Li$_{3}$YIn$_{4}$ (100) (Im-3m, #229) / ML-r2SCAN meta-GGA / vacuum work function 3.51 eV